Machine-learning estimates, not calculations

{"formula": "monoclinic HfO2", "sg": "P21/c", "case": "complex of the Li interstitial and one Hf atom in place of a host O atom at nearest-neighbour separation", "xc": "ML-HSE06", "remark": "shallow levels aren't counted", "transition level above valence band (+1/0) [eV]": 4.53}
{"formula": "beta-Ga2O3", "sg": "C2/m", "case": "nearest-neighbour pair of one Al atom in place of a host Ga atom and Fe at a site normally held by Ga", "xc": "ML-HSE06", "remark": "shallow levels aren't counted", "+1/0 ionization level above the VBM [eV]": 0.67}
{"formula": "zinc-blende ZnS", "sg": "F-43m", "case": "W on Zn's site next to interstitial vanadium (V, which isn't a vacancy)", "xc": "surrogate hybrid DFT (HSE06)", "remark": "shallow levels aren't counted", "transition level ε(+4/+3) measured from the VBM [eV]": 0.57}
{"formula": "α-Al2O3", "case": "first-neighbour pair formed by a single O vacancy and Li at a site normally held by Al", "xc": "surrogate HSE06", "remark": "shallow levels aren't counted", "ε(0/-1) referenced to the valence band edge [eV]": 4.63}
{"formula": "diamond cubic elemental silicon", "sg": "#227", "case": "vanadium interstitial defect complexed with In at a substitutional site", "xc": "ML-HSE06 hybrid DFT", "remark": "shallow levels aren't counted", "(+1/0) thermodynamic transition level above the valence band edge [eV]": 0.85}
{"formula": "BN", "sg": "F-43m", "case": "Cl_i defect and the In-on-B substitution on neighbouring sites", "xc": "ML-HSE06", "remark": "shallow levels aren't counted", "+1/0 charge-state transition energy above the VBM [eV]": 3.58}
{"formula": "wurtzite GaN", "case": "complex of F replacing a N atom and substitutional Ti on the Ga sublattice", "xc": "ML-predicted HSE06", "remark": "shallow levels aren't counted", "transition level for +3/+2 relative to the VBM [eV]": 1.46}
{"formula": "rutile TiO2", "case": "tungsten at a titanium site next to a vacant oxygen site", "xc": "estimated HSE06", "remark": "shallow levels aren't counted", "position of the 0/-1 level above the VBM [eV]": 3.28}
{"formula": "4H-SiC", "case": "Ge_Si-Fe_i complex", "xc": "ML-HSE06", "remark": "shallow levels aren't counted", "transition level above valence band (+2/+1) [eV]": 0.36}
{"formula": "tetragonal SrTiO3", "sg": "I4/mcm", "case": "nearest-neighbor pair of Mo replacing a Sr atom and a La_Sr substitution", "xc": "ML-predicted HSE06", "remark": "shallow levels aren't counted", "transition level above valence band (+3/+2) [eV]": 2.45}
{"formula": "wurtzite AlN", "case": "nearest-neighbour pair of the La-on-Al substitution and the As_Al substitutional defect", "xc": "estimated HSE06", "remark": "shallow levels aren't counted", "0/-2 level relative to the VBM [eV]": 4.86}
{"formula": "zinc-blende GaAs", "case": "F_As-Zr_Ga pair", "xc": "estimated HSE06", "remark": "shallow levels aren't counted", "location of ε(+3/+1) above the valence band edge [eV]": 0.26}
{"formula": "orthorhombic Si2N2O", "case": "C atom occupying an O site paired with a Sn_Si substitution", "xc": "ML-estimated HSE06", "remark": "shallow levels aren't counted", "position of the 0/-1 level above the VBM [eV]": 2.81}
{"formula": "2H-MoS2", "case": "Hf on Mo's site next to Ti on Mo's site", "xc": "ML-estimated HSE06", "remark": "shallow levels aren't counted", "thermodynamic 0/-1 level above the valence band [eV]": 0.04}
{"formula": "rhombohedral LaAlO3", "sg": "R-3c", "case": "complex of Ti substituting for La and W in place of one Al atom", "xc": "estimated HSE06", "remark": "shallow levels aren't counted", "ε(0/-1) above the valence band maximum [eV]": 4.63}
{"formula": "C", "sg": "Fd-3m", "case": "first-neighbour pair formed by Zr on the C sublattice and Ag occupying one C site", "xc": "ML-estimated HSE06", "remark": "shallow levels aren't counted", "+2/+1 ionization level above the VBM [eV]": 0.44}
{"formula": "fluorite CaF2", "case": "one Y atom in place of a host Ca atom adjacent to a single Be atom replacing Ca", "xc": "ML-predicted HSE06", "remark": "shallow levels aren't counted", "ε(+1/-1) − E_V [eV]": 8.2}
{"formula": "zircon, ZrSiO4", "case": "nearest-neighbour pair of a single Fe interstitial and the Ta-on-Si substitution", "xc": "surrogate HSE06", "remark": "shallow levels aren't counted", "0/-1 level relative to the VBM [eV]": 5.41}
{"formula": "monoclinic ZrO2", "case": "complex of Sb substituting for Zr and Y in place of one Zr atom", "xc": "surrogate HSE06", "remark": "shallow levels aren't counted", "+1/0 ionization level above the VBM [eV]": 0.41}
{"formula": "rutile GeO2", "case": "Sc_Ge-H_i complex", "xc": "estimated HSE06", "remark": "shallow levels aren't counted", "thermodynamic charge transition level (+1/0) from the valence band [eV]": 0.23}
{"formula": "β-Si3N4", "case": "V_N-V_Si pair", "xc": "ML-estimated HSE06", "remark": "shallow levels aren't counted", "thermodynamic -3/-5 level above the valence band [eV]": 5.75}
{"formula": "HfZrO4", "sg": "Pc", "case": "complex of As on the Zr site and C in place of one O atom, an ordered alloy", "xc": "ML-predicted HSE06", "remark": "shallow levels aren't counted", "thermodynamic +7/+5 level above the valence band [eV]": 1.68}
{"formula": "SiGe, ordered as zinc blende (the real alloy is random)", "case": "Zr_Ge-Cr_i complex", "xc": "ML-HSE06", "remark": "shallow levels aren't counted", "ε(+1/0) above the valence band maximum [eV]": 0.82}
{"formula": "InGaZnO4", "sg": "P2/m", "case": "single Hf atom replacing Zn with the Ga monovacancy as its nearest neighbour, an ordered alloy", "xc": "ML-HSE06", "remark": "shallow levels aren't counted", "0/-1 level relative to the VBM [eV]": 1.16}